Estimates, from a fitted model

# ML-estimated formation enthalpy [eV/atom]
K$_{2}$HfI$_{6}$ is -1.37
NaBi$_{2}$ [P6/mmm, no. 191] is -0.24
Na$_{3}$MoO$_{3}$ is -1.79
WSiO$_{4}$ is -2.48
TaZn$_{2}$ is -0.15
Fe(OK)$_{2}$ is -1.57
K$_{4}$Zr$_{6}$P$_{4}$N$_{6}$O$_{15}$ is -2.58
PrOF is -4.16
PrCd$_{6}$ is -0.25
TbOF is -4.21
Lu$_{3}$TaO$_{7}$ is -3.67
Al$_{2}$CuAg$_{6}$F$_{14}$ is -2.17
Lu4Fe2B12Ru6C9 is -0.43
K$_{2}$CrH$_{4}$N$_{3}$ is -0.44
CrSc [P6$_{3}$/mmc, no. 194] is -0.01
Fe$_{10}$Si$_{4}$Te$_{13}$ is -0.22
Fe$_{2}$MoO$_{6}$ is -1.78
Cl$_{12}$Cs$_{3}$IrSb$_{2}$ is -1.39
BeCN$_{2}$ is -0.49
Te2PbSO8 is -1.31
VGe$_{2}$ is -0.17
Rb$_{2}$NaLaBr$_{6}$ is -2.12
NaHCl$_{2}$ is -1.42
LaBiO$_{4}$ is -2.20
TbH$_{12}$Cl$_{3}$S$_{6}$ is -0.59
BiS is -0.30
Co$_{3}$Cl$_{8}$ is -0.91
Na$_{3}$AlAs$_{2}$ is -0.63
Mn$_{2}$Fe$_{2}$O$_{7}$ [Fd-3m, no. 227] is -1.79
Mg$_{4}$S$_{9}$Ta$_{2}$ is -1.38
EuGeO3 is -2.65
CeIn is -0.58